Approximate values from a learned model for materials that may not exist (not simulated directly).

cubic InP(110) with an orthorhombic CaTi2O4(001) overlayer by ML-r2SCAN+rVV10 (remark: this method failed a lab check) => interface separation energy 1.23 J m-2
a-Sb16Ta17Bi29Se38 by ML-r2SCAN+rVV10 (remark: a learned potential made the glass) => material density 7.59 g cm⁻³
Tl3Fe5S2Br9Cl17 (space group P-1) by ML-r2SCAN+U+rVV10 => hole mass 6.8 mₑ
ZrSi2 in contact with BeTe(001) by ML-r²SCAN => interface energy per unit area 0.23 J m-2
Sc5Ge4 (space group C2/m), Sc_Ge–Ge_Sc double antisite, charge: 0 by ML-r²SCAN => formation energy of a pair of neighbouring anti-site defects 3.65 eV
junction between Cd0.625Mg0.375Te and MgSe0.3125Te0.6875, (110) orientation, at the in-plane lattice constant of CdTe by ML-HSE06+SOC (remark: this method failed a lab check) => conduction band step from Cd0.625Mg0.375Te to MgSe0.3125Te0.6875 0.23 eV
NaH3V2O7 (space group C2/m) by ML-r²SCAN => static relative permittivity 7.3
Fd-3m HfMo2(100) on Pm-3m ScRh3(111) by ML-r2SCAN+rVV10 (remark: this method failed a lab check) => interface separation energy 4.83 J m-2